Calculated results with some random noise added

Crystal  Space group  System  Theory  Remark  (2+/1+) double donor level above the valence band [eV]
HfO2  Pca21  C on O's site next to C on O's site  approximate HSE06  a level of C_O–C_O may be missing  2.92
m-O2Zr  -  nearest-neighbor Al_Zr–Ge_Zr pair  approximate HSE06  the host may rearrange around Al_Zr–Ge_Zr(+1); the host may rearrange around Al_Zr–Ge_Zr(+2)  -0.11